## TiB/GaN (0001) contact
ML-r2SCAN with HSE06 band edges results
remark: this method failed a lab check
electron injection barrier: 0.69 eV

## carbon (P6₃/mmc), dilute solid solution of zinc
ML-r2SCAN+rVV10 results
E_sol relative to the pure solute element: 6.96 eV

## LaScO₃/BaₓSr₁₋ₓTiO₃ (x = 0.5) interface on Ba₀.₅Sr₀.₅Hf₀.₂₅Sn₀.₇₅O₃(001)
an ML model of a dielectric-dependent hybrid with spin–orbit coupling results
remark: this method failed a lab check
valence band lineup (LaScO₃ measured from Ba₀.₅Sr₀.₅TiO₃): -0.40 eV

## Na2CoGeO4 (Pc)
ML-r2SCAN results
remark: without LO-TO splitting
highest optical phonon frequency at Γ: 757 cm^-1

## Ru₂La₂O₅Se₂ (C2/m)
ML-r2SCAN results
clamped-ion dielectric permittivity ε(∞): 10.0

## AsSe₂ (C2), Te atom occupying an As lattice site, in the growth regime where the defect forms most readily
ML-r2SCAN with HSE06 band edges results
remark: further charges may be stable
E_form (EF at midgap): 0.89 eV

## Zn₂LiBS₄ (Pmc2₁)
ML-r2SCAN+rVV10 results
effective hole mass: 1.01 mₑ

## non-crystalline Si-Ta-O-N (cation ratio Si:Ta = 74:26, N/(N+O) = 0.32)
ML-HSE06 results
remark: a learned potential made the glass
predicted band gap including tail states: 3.33 eV

## non-crystalline Sr-Ba-Al-O-N (cation ratio Sr:Ba:Al = 77:15:8, N/(N+O) = 0.48)
ML-r2SCAN with HSE06's shift results
remark: a learned potential made the glass; this method failed a lab check
predicted Tauc gap: 2.29 eV

## Sn₃Mg₂O₈ (P6₃mc), Si interstitial defect
an ML model of the study of a defect (r2SCAN, against HSE06's band edges) results
remark: further charges may be stable
E_f(defect) at EF = (EV + EC)/2 for the most favorable chemical potentials: -0.64 eV

## UBi₂C₃ (C2/m)
ML-HSE06 results
predicted VBM–CBM gap: 0.00 eV

## cubic CrN (100)/cubic Cu₃TaS₄ (100) interface
ML-r2SCAN+rVV10 results
remark: this method failed a lab check
work of separation: 1.06 J/m2

## non-crystalline Si-Y-O-N (cation ratio Si:Y = 83:17, N/(N+O) = 0.3)
ML-r2SCAN+rVV10 results
remark: a learned potential made the glass
Young's modulus (Y): 115 GPa

## VZr₂CN (P4/nmm)
ML-r2SCAN results
modulus of rigidity (G): 147 GPa

## P4/mmm FePt(001) on Fd-3m Si(100)
ML-r2SCAN+rVV10 results
remark: this method failed a lab check
work of separation: 3.97 J/m2

## zircon-type NbBO₄(101) slab
ML-RPBE results
Ead of H using RPBE: 0.33 eV

## Zr (0001)/monolayer HfS₂ junction
ML-r2SCAN+rVV10 results
work per unit area to rigidly separate the interface: 2.89 J/m2

## non-crystalline Ge–As–Sb–Te (43 at.% Ge, 16 at.% As, 16 at.% Sb and 25 at.% Te)
ML-r2SCAN with HSE06's shift results
remark: a learned potential made the glass; this method failed a lab check
predicted Tauc gap: 0.31 eV

## Sr₅TaN₄Ru₂ (Amm2)
ML-r2SCAN results
modulus of rigidity (G): 33.0 GPa

## GaNiCu₁₄ (P4/mmm)
ML-r2SCAN results
formation energy: -0.02 eV/atom

## V₃Sr₂Rb₂F₁₄ (P4₂/mnm)
ML-r2SCAN results
εs: 8.4

## HfSrB₆O₁₂ (P3m1)
ML-HSE06+D3 results
predicted VBM–CBM gap: 7.08 eV

## TiMg₄N₄ (P1̄), vanadium atom occupying a Ti lattice site
ML-r2SCAN with HSE06 band edges results
remark: further charges may be stable
(1-/0) defect level above the top of the valence band: 2.98 eV

## ordered Al₀.₇₅Ga₁.₂₅O₃ (Ia3̄d), Ga-on-Al antisite defect
ML-r2SCAN with HSE06 band edges results
remark: further charges may be stable
(0/1+) defect level above the top of the valence band: 0.89 eV